crystal & space group & functional & remark & result \\
\hline
YGe/GaN(0001) stack & - & ML-r²SCAN & - & interface energy 0.99 J/m² \\
orthorhombic ZnYRbSe$_{3}$ & Cmcm, orthorhombic & ML-r2SCAN+rVV10 & - & predicted band gap 2.59 eV \\
1L-PtTe$_{2}$ supported on HfTe$_{2}$ & - & ML-r2SCAN+rVV10 & - & unrelaxed work of separation 0.25 J/m² \\
Sr5Ge2Bi & I4/mcm & ML-r²SCAN & - & plasma frequency 0.40 eV \\
amorphous Ni52Al48 oxynitride with 12% N & - & ML-r2SCAN+rVV10 & a learned potential made the glass & density 4.20 g/cm³ \\
monoclinic PtZr$_{3}$H$_{4}$O$_{4}$ & P2/m, monoclinic & ML-r²SCAN & - & bulk modulus 159 GPa \\
monoclinic AgMg$_{3}$Ca$_{6}$ & P2$_{1}$/m, monoclinic & ML-r²SCAN & - & plasma frequency 2.74 eV \\
Ga(010)/BaWO$_{4}$(101) & - & ML-r2SCAN+rVV10 with HSE06 band edges & - & electron barrier 2.83 eV \\
tetragonal ordered Hg$_{0.75}$Zn$_{0.25}$Te (001) & I$\bar{4}$2m, tetragonal & ML-r2SCAN+rVV10 & - & ionization energy 5.23 eV \\
orthorhombic Pd$_{4}$IrOsMn$_{4}$ & Amm2, orthorhombic & ML-r²SCAN & - & predicted band gap 0.00 eV \\
Ti10O13Bi3 & Cm & ML-r²SCAN & - & bulk modulus 108 GPa \\
Ba(110) on BaF2(110) (fluorite structure) & - & ML-r2SCAN+rVV10 & this method failed a lab check & work of separation 0.54 J/m² \\
trigonal TaTi$_{2}$O$_{6}$ & P3$_{1}$, trigonal & ML-r2SCAN+U & - & energy of formation -3.25 eV/atom \\
amorphous Y0.9Er0.1O1.5 on GaN & - & ML-r2SCAN with hybrid band edges & a learned potential made the glass; this method failed a lab check; 4f levels left out & electron barrier 1.32 eV \\
GaSb$_{0.75}$As$_{0.25}$/Al$_{0.5625}$Ga$_{0.4375}$As$_{0.75}$P$_{0.25}$ heterojunction, coherently strained to (001)-oriented Al$_{0.75}$Ga$_{0.25}$As & - & ML-HSE06 + spin-orbit coupling & this method failed a lab check & hole barrier from the first layer into the second 1.32 eV \\
Mg$_{3}$Ir gate electrode on a-HfSiO$_{4}$ & - & ML-r²SCAN & a learned potential made the glass & unrelaxed work of separation 1.49 J/m² \\
a-W$_{32}$Si$_{34}$N$_{5}$H$_{29}$ (at.%, 2.071 g/cc) & - & ML-r2SCAN+rVV10 & a learned potential made the glass & Young's modulus 132 GPa \\
monoclinic PaPbRb$_{2}$Se$_{4}$ & P2/m, monoclinic & ML-r2SCAN+rVV10 & - & shear modulus 19.2 GPa \\
amorphous Si86Nb14 oxide & - & ML-r²SCAN & a learned potential made the glass & static dielectric constant 4.67 \\
a-Ga$_{23}$Ge$_{27}$Sb$_{12}$Te$_{38}$ (at.%) & - & ML-r2SCAN+rVV10 & a learned potential made the glass & density 5.48 g/cm³ \\
ZrTb gate electrode on a-HfSiO$_{4}$ & - & ML-r²SCAN & a learned potential made the glass & unrelaxed work of separation 2.84 J/m² \\
tetragonal Bi$_{2}$Sc$_{8}$AsSe$_{5}$ & P$\bar{4}$, tetragonal & ML-r²SCAN & - & shear modulus 45.0 GPa \\
film of trigonal GeO$_{2}$(10$\bar{1}$0) on Sb$_{2}$Te$_{3}$(0001) & - & ML-r2SCAN+rVV10 & this method failed a lab check & work of separation 0.55 J/m² \\
monoclinic Ga$_{4}$Al$_{4}$Cl$_{8}$O$_{7}$ & C2, monoclinic & ML-r2SCAN and HSE06 & - & electronic permittivity 2.85 \\
a-Ga$_{40}$In$_{13}$Se$_{47}$ (at.%) & - & ML-r²SCAN & a learned potential made the glass & static dielectric constant 16.5 \\
Li(110)/Hf-terminated SrHfO$_{3}$(010) & - & ML-r2SCAN+rVV10 & this method failed a lab check & work of separation 1.29 J/m² \\
amorphous Ga45La41Ta8Sc6 oxide & - & an ML model of a learned potential & - & density 5.52 g/cm³ \\
trigonal Cu$_{2}$Ni$_{3}$W & P$\bar{3}$m1, trigonal & ML-r²SCAN & - & shear modulus 78 GPa \\
tetragonal LaPtTeO$_{6}$ & P4$_{2}$nm, tetragonal & ML-r²SCAN & - & energy of formation -1.64 eV/atom \\
a-(HfO$_{2}$)$_{0.824}$(P$_{2}$O$_{5}$)$_{0.076}$(B$_{2}$O$_{3}$)$_{0.071}$(Y$_{2}$O$_{3}$)$_{0.029}$ & - & ML-r²SCAN & a learned potential made the glass & static dielectric constant 14.2 \\
K3LiGd2Hf2O10 & P312 & ML-r²SCAN & - & bulk modulus 78 GPa \\
bilayer Pd3Pb2Te2 & - & ML-r2SCAN+rVV10 & this method failed a lab check & work of separation 0.572 J/m² \\